Estimated by a model fitted to DFT

Substitutional Al on the Ga site adjacent to substitutional Hf on the Ga site in GaP was studied in ML-HSE06 hybrid DFT, where its binding energy of the complex for neutral pair from neutral constituents (positive means attraction) equals 0.01 eV. Substitutional Al on the Si site adjacent to substitutional Fe on the Ge site in zincblende SiGe [F-43m] (long-range-ordered alloy) was studied in ML-estimated HSE06 hybrid DFT, where its binding energy of the complex for neutral pair from neutral constituents (positive means attraction) equals 0.77 eV. Within ML-HSE06 hybrid DFT, S on O's site next to Sc on Ga's site in beta-Ga2O3 [C2/m] is found to have a binding energy of the complex for Fermi level in the middle of the gap (positive means attraction) of -0.31 eV. Within surrogate HSE06 hybrid DFT, substitutional S on the As site adjacent to the Li interstitial in GaAs is found to have a binding energy of the complex for neutral pair from neutral constituents (positive means attraction) of -0.03 eV. Within ML-estimated HSE06 hybrid DFT, substitutional Be on the Ti site adjacent to substitutional Ge on the Ti site in anatase TiO2 [I41/amd] is found to have a binding energy of the complex for Fermi level in the middle of the gap (positive means attraction) of 0.13 eV. Within ML-HSE06 hybrid DFT, Au at a substitutional site adjacent to the Ni interstitial in cubic diamond (C) is found to have a binding energy of the complex for Au_C^0 + Ni_i^+1 → (Au_C-Ni_i)^+1 (positive means attraction) of 2.82 eV. Within estimated HSE06 hybrid DFT, substitutional Re on the Mo site adjacent to substitutional Re on the Mo site in 2H-MoS2 is found to have a binding energy of the complex for Fermi level at the valence band maximum (positive means attraction) of -0.55 eV. Substitutional W on the Hf site adjacent to the K interstitial in o-HfO2 [Pca21] was studied in surrogate HSE06 hybrid DFT, where its binding energy of the complex for Fermi level at the host's own trapped hole's level (positive means attraction) equals 0.05 eV.